Machine-learning estimates, not calculations

GaP (F-43m), Co atom at an interstitial site in the +2 charge state, zinc-blende by surrogate r2SCAN → diffusion barrier 0.66 eV
SiC, N substituting C and migrating via a C vacancy in charge state +3, 3C by ML-predicted r2SCAN → diffusion barrier 4.76 eV
zinc-blende GaAs, Li on Ga's site next to interstitial H by ML-predicted HSE06 → complex binding energy for total charge 0 1.1 eV
HfO2 (P21/c), interstitially diffusing P in the +1 charge state, monoclinic by surrogate r2SCAN → energy barrier for diffusion (excluding formation) 2.31 eV